Surrogate-model predictions

Formula	Theory	Remark	Result
Ni(001) on ZrSi2(001) (C49 structure)	ML-predicted r²SCAN+rVV10	this method has passed no lab check, and failed one on pairs that react	work of separation (WoS) 4.41 J/m²
ZrSi(001) on YPd3(111)	ML-predicted r²SCAN+rVV10	-	work of interfacial separation 3.01 J/m²
WC(10-10) on AuSn(10-11)	ML-predicted r²SCAN+rVV10	-	work of interfacial separation 2.18 J/m²
ZrSe2(0001) on CaI2(0001)	ML-predicted r²SCAN+rVV10	-	work of interfacial separation 0.19 J/m²
cubic ZrO2(110) on GdNbO4(010)	ML-predicted r²SCAN+rVV10	-	work of interfacial separation 1.31 J/m²
C2/m AlNbO4(001) on I4/mmm Sr2ZnN2(001)	ML-predicted r²SCAN+rVV10	-	work of interfacial separation 0.83 J/m²
FePd(001) on NbPd3(001)	ML-predicted r²SCAN+rVV10	-	work of interfacial separation 5.39 J/m²
Pm-3m TlCl(100) on Fd-3m Si(110)	ML-predicted r²SCAN+rVV10	-	work of interfacial separation 0.4 J/m²